Surrogate-model predictions

ML-predicted HSE06 run on h-boron nitride, pair made of carbon at the boron position and zirconium at the boron position (CB–ZrB) (remark: shallow levels aren't counted) finished: transition level below conduction band (+2/+1) = 3.14 eV
ML-predicted HSE06 run on HfO2 (space group Pca21), Mn on Hf's site next to Si on Hf's site (remark: shallow levels aren't counted) finished: transition level below conduction band (+1/0) = 4.67 eV
estimated HSE06 run on diamond-cubic Ge (space group Fd-3m), Cu on Ge's site next to interstitial Be finished: binding energy (positive if they attract) (Cu_Ge(-1) + Be_i(0) → Cu_Ge–Be_i(-1)) = 1.81 eV
ML-HSE06 run on θ-alumina (space group C2/m, no. 12), niobium–vacancy pair moving on the aluminum sublattice, charge state -2 finished: migration barrier = 2.75 eV
ML-predicted HSE06 run on 4H-silicon carbide (space group P6₃mc, no. 186), pair made of arsenic at the silicon position and the manganese interstitial (As_Si–Mnᵢ) (remark: shallow levels aren't counted) finished: transition level above valence band (+1/0) = 2.68 eV
surrogate HSE06 run on zincblende Si₀.₅Ge₀.₅ (space group F4̄3m, no. 216), pair made of phosphorus at the germanium position and tin at the silicon position (PGe–SnSi), long-range-ordered alloy finished: binding energy (positive if they attract) (P_Ge(+1) + Sn_Si(0) + e⁻ → P_Ge–Sn_Si(0)) = 0.29 eV
ML-predicted HSE06 run on monoclinic gallium oxide, pair made of manganese at the gallium position and a gallium interstitial (Mn_Ga–Gaᵢ) finished: binding energy (positive if they attract) (Mn_Ga(+1) + Ga_i(+3) → Mn_Ga–Ga_i(+4)) = -0.59 eV
estimated HSE06 run on monoclinic zirconia (space group P2₁/c, no. 14), pair made of calcium at the zirconium position and potassium at the zirconium position (CaZr–KZr) finished: binding energy (positive if they attract) (Ca_Zr(-2) + K_Zr(-1) → Ca_Zr–K_Zr(-3)) = 0.56 eV
ML-estimated HSE06 run on 2H-tungsten disulfide, pair made of chlorine at the sulfur position and lanthanum at the tungsten position (ClS–LaW) (remark: shallow levels aren't counted) finished: transition level above valence band (0/-1) = 0.53 eV
ML-r2SCAN run on diamond-cubic carbon (space group Fd3̄m, no. 227), interstitial silver (Agᵢ) diffusion, charge state 0 finished: migration barrier = 2.04 eV
ML-predicted HSE06 run on In2O3 (space group Ia-3), C migration by the interstitial mechanism, bixbyite, charge 0 finished: migration barrier = 2.17 eV
ML-HSE06 run on cubic yttrium oxide (space group Ia3̄, no. 206), pair made of lutetium at the yttrium position and a vacancy on the oxygen sublattice (LuY–VO) (remark: shallow levels aren't counted) finished: transition level above valence band (-1/-2) = 5.6 eV
ML-predicted HSE06 run on cuprite (cuprous oxide), pair made of silicon at the copper position and the chromium interstitial (Si_Cu–Crᵢ) finished: binding energy (positive if they attract) (Si_Cu(0) + Cr_i(+1) → Si_Cu–Cr_i(+1)) = 1.28 eV
ML-HSE06 run on zinc-blende ZnSe (space group F-43m, #216), pair made of beryllium at an interstitial site and a boron-on-zinc substitution finished: binding energy (positive if they attract) (B_Zn(+1) + Be_i(0) → B_Zn–Be_i(+1)) = 1.3 eV
estimated HSE06 run on CuAu-type In₀.₅Ga₀.₅As, pair made of germanium at the indium position and a vacancy on the indium sublattice (GeIn–VIn), long-range-ordered alloy (remark: shallow levels aren't counted) finished: transition level below conduction band (-1/-2) = 0.12 eV
surrogate HSE06 run on molybdenite (molybdenum disulfide) (space group P6₃/mmc, no. 194), pair made of lutetium at the molybdenum position and tungsten at the molybdenum position (LuMo–WMo) finished: binding energy (positive if they attract) (Lu_Mo(-1) + W_Mo(0) → Lu_Mo–W_Mo(-1)) = -0.07 eV
ML-estimated HSE06 run on HfZrO4 (space group Pc), F on O's site next to Se on O's site, an ordered alloy finished: binding energy (positive if they attract) (F_O(+1) + Se_O(+2) → F_O–Se_O(+3)) = -0.04 eV
estimated HSE06 run on wurtzite zinc oxide (space group P6₃mc, no. 186), interstitial boron (Bᵢ) diffusion, charge state -1 finished: migration barrier = 1.4 eV
ML-estimated HSE06 run on magnesium oxide (space group Fm3̄m, no. 225), pair made of chlorine at the oxygen position and lithium at the magnesium position (ClO–LiMg) (remark: shallow levels aren't counted) finished: transition level above valence band (+1/0) = 0.13 eV
ML-estimated HSE06 run on β-silicon nitride (space group P6₃/m, no. 176), pair made of silver at the silicon position and magnesium at the silicon position (AgSi–MgSi) (remark: shallow levels aren't counted) finished: transition level below conduction band (0/-1) = 4.82 eV
ML-predicted r2SCAN run on rocksalt titanium nitride (space group Fm3̄m, no. 225), oxygen–vacancy pair moving on the titanium sublattice finished: migration barrier = 4.33 eV
surrogate HSE06 run on wurtzite GaN (space group P63mc), Hf on Ga's site next to Zr on Ga's site (remark: shallow levels aren't counted) finished: transition level above valence band (+2/+1) = 3.01 eV
estimated r2SCAN run on rhombohedral lanthanum aluminate (space group R3̄c, no. 167), interstitial chlorine (Clᵢ) diffusion, charge state +3 finished: migration barrier = 1.97 eV
estimated HSE06 run on A-lanthanum oxide, pair made of aluminum at the lanthanum position and the vanadium interstitial finished: binding energy (positive if they attract) (Fermi level at the conduction band's bottom) = 0.32 eV
estimated HSE06 run on zinc telluride (space group F4̄3m, no. 216), pair made of phosphorus at the tellurium position and scandium at the zinc position (PTe–ScZn) finished: binding energy (positive if they attract) (P_Te(-1) + Sc_Zn(+1) → P_Te–Sc_Zn(0)) = 0.62 eV
estimated HSE06 run on α-quartz germanium dioxide, pair made of strontium at the germanium position and titanium at the germanium position (SrGe–TiGe) finished: binding energy (positive if they attract) (Sr_Ge(+2) + Ti_Ge(0) → Sr_Ge–Ti_Ge(+2)) = 0.7 eV
ML-HSE06 run on α-quartz silica (space group P3₂21, no. 154), pair made of the potassium interstitial and the sodium interstitial (Kᵢ–Naᵢ) finished: binding energy (positive if they attract) (K_i(-1) + Na_i(+1) → K_i–Na_i(0)) = 1.94 eV
ML-estimated HSE06 run on wurtzite aluminum nitride, pair made of rhenium at the aluminum position and zinc at the aluminum position (ReAl–ZnAl) finished: binding energy (positive if they attract) (Re_Al(+2) + Zn_Al(0) → Re_Al–Zn_Al(+2)) = 1.07 eV
ML-HSE06 run on sinoite (disilicon dinitride oxide), pair made of an oxygen-on-nitrogen antisite and tellurium at the oxygen position (ON–TeO) finished: binding energy (positive if they attract) (between neutral defects) = 0.73 eV
ML-HSE06 run on cubic boron arsenide (space group F4̄3m, no. 216), pair made of silicon at the arsenic position and the nickel interstitial (Si_As–Niᵢ) finished: binding energy (positive if they attract) (Fermi level at mid-gap) = 0.17 eV
ML-r2SCAN run on fcc gold (space group Fm3̄m, no. 225), zinc–vacancy pair moving on the gold sublattice finished: migration barrier = 0.56 eV
ML-HSE06 run on zincblende indium phosphide (space group F4̄3m, no. 216), pair made of nitrogen at the phosphorus position and a vacancy on the phosphorus sublattice (NP–VP) finished: binding energy (positive if they attract) (between neutral defects) = 0.19 eV